Sc3AgC [I4/mcm] by ML-r²SCAN -> shear modulus of elasticity 50 GPa
In0.125Al0.875As0.625Sb0.375/In0.875Al0.125As heterojunction on InP(110) by ML-HSE06 + SOC (remark: this method failed a lab check) -> band offset CBM(In0.875Al0.125As) − CBM(In0.125Al0.875As0.625Sb0.375) -0.85 eV
tetragonal Mn5Ge3O12 [I4_1/a, No. 88] by ML-r2SCAN+U and HSE06 -> clamped-ion dielectric permittivity ε(∞) 4.11
tetragonal YGa3O6 [I4_1/acd, No. 142], V_Y by ML-r2SCAN with HSE06 band edges (remark: further charges may be stable) -> acceptor ionization energy (-/0) 1.47 eV
glassy cobalt-scandium-boron (74 at.% Co, 15 at.% Sc and 11 at.% B) by ML-r²SCAN (remark: a learned potential made the glass) -> formation energy E_f -0.04 eV per atom
tetragonal WB (001)/hexagonal WSe2 (0001) by ML-r2SCAN+rVV10 with HSE06 band edges (remark: this method failed a lab check) -> n-SBH 0.50 eV
W2Si3P6Se [P3m1] by ML-HSE -> predicted electronic band gap 1.13 eV
In0.0625Al0.9375Sb/AlSb heterojunction on GaSb(110) by ML-HSE06 + SOC (remark: this method failed a lab check) -> band offset CBM(AlSb) − CBM(In0.0625Al0.9375Sb) 0.02 eV
1L PtTe2/Pd (100) by ML-r2SCAN+rVV10 with HSE06 band edges (remark: this method failed a lab check) -> n-SBH 1.01 eV
rhombohedral NaGdO2 [R-3m, No. 166], for T = 300 K by ML-r²SCAN -> isotope-pure lattice thermal conductivity (LTC) 6.5 W m⁻¹ K⁻¹
Pm-3m Ni3Si(110) on F-43m GaP(110) by ML-r2SCAN+rVV10 with HSE06 band edges (remark: this method failed a lab check) -> n-SBH 1.34 eV
Ca3P3N7 [P2/c] by ML-r²SCAN -> predicted electronic band gap 3.87 eV
Mg (0001) on top of Co2Si-type Ni2Si (210) by ML-r2SCAN+rVV10 (remark: this method failed a lab check) -> ideal work of separation (W_sep) 2.41 J m⁻²
P-3m1 SnSe2(0001) on I4/mmm Ca4P2O(001) by ML-r2SCAN+rVV10 with HSE06 band edges -> band offset VBM(SnSe2) − VBM(Ca4P2O) -0.62 eV
triclinic Nb2S9 [P-1, No. 2], N_S, at the chemical potential limit most favorable to the defect by ML-r2SCAN+rVV10 with HSE06 band edges (remark: further charges may be stable) -> formation energy with the Fermi level at midgap 2.33 eV
I4/mmm TaNi2(110) on Fm-3m ZrO2(111) by ML-r2SCAN+rVV10 with HSE06 band edges (remark: this method failed a lab check) -> n-SBH 1.29 eV
(10-14) rhombohedral Ti2AsS surface [R-3m, No. 166] by ML-r2SCAN+rVV10 -> workfunction 3.83 eV
triclinic Ag14Sn2Te9 [P-1, No. 2], F_Ag, at the chemical potential limit most favorable to the defect by ML-r2SCAN+rVV10 with HSE06 band edges (remark: further charges may be stable) -> formation energy with the Fermi level at midgap 0.62 eV
orthorhombic Ti8Al2TeN4 [Pmm2, No. 25] by ML-r²SCAN -> enthalpy of formation -1.27 eV per atom
P63/mmc C(0001) on P63/m Ge3N4(10-10) by ML-r2SCAN+rVV10 with HSE06 band edges (remark: this method failed a lab check) -> n-SBH 1.81 eV
BL Li2Sn(OH)6 by ML-r2SCAN+rVV10 (remark: this method failed a lab check) -> interfacial work of separation 0.463 J m⁻²
B18.8Ga13.4Mg12.5O44.2N11.1 glass by ML-r2SCAN+rVV10 (remark: a learned potential made the glass) -> formation energy E_f -2.14 eV per atom
(010) monoclinic Rb4HgS3 surface [Cc, No. 9], from the bulk band edges by ML-r²SCAN -> ionization potential 3.35 eV
cubic AgSnGe [F-43m, No. 216] by ML-HSE -> predicted electronic band gap 0.00 eV